{"compound": "C24Br26Mg2N4O10", "space_group": "P-1", "system": "(-111) surface, from the bulk band edges", "method": "ML-r2SCAN+rVV10", "VBM depth below vacuum [eV]": 6.1}
{"compound": "PbTiSnO6", "space_group": "Pca21", "system": "(010) surface, from the bulk band edges", "method": "ML-r²SCAN", "VBM depth below vacuum [eV]": 7.9}
{"compound": "MgV4S8", "space_group": "F-43m", "system": "(331) surface, from the bulk band edges", "method": "ML-HSE", "VBM depth below vacuum [eV]": 6.3}
{"compound": "K2Hg3Ge2S8", "space_group": "C2", "system": "(130) surface, from the bulk band edges", "method": "ML-r2SCAN+rVV10", "VBM depth below vacuum [eV]": 5.9}
{"compound": "Sr2TeSe5", "space_group": "P21212", "system": "(001) surface, from the bulk band edges", "method": "ML-HSE", "VBM depth below vacuum [eV]": 5.6}
{"compound": "Al2ZnP2S(001) surface", "space_group": "Imm2", "system": "from the bulk band edges", "method": "ML-HSE", "VBM depth below vacuum [eV]": 5.9}
{"compound": "BeNaAs(101) surface", "space_group": "P4/nmm", "system": "from the bulk band edges", "method": "ML-r²SCAN", "VBM depth below vacuum [eV]": 3.1}
{"compound": "MoAlSr4O8(310) surface", "space_group": "Cmmm", "system": "from the bulk band edges", "method": "ML-HSE", "VBM depth below vacuum [eV]": 3.8}
{"compound": "CrLiSi2O6 pyroxene(100) surface", "space_group": "C2/c", "system": "from the bulk band edges", "method": "ML-HSE", "VBM depth below vacuum [eV]": 6.5}
{"compound": "Ga3InZn14O20(010) surface", "space_group": "Cmc2_1", "system": "from the bulk band edges", "method": "ML-r²SCAN", "VBM depth below vacuum [eV]": 6.6}
{"compound": "PdSrF6(21-31) surface", "space_group": "R-3", "system": "from the bulk band edges", "method": "ML-r²SCAN", "VBM depth below vacuum [eV]": 9.1}
{"compound": "Ti4Ac2O11(111) surface", "space_group": "C2/c", "system": "from the bulk band edges", "method": "ML-r²SCAN", "VBM depth below vacuum [eV]": 6.7}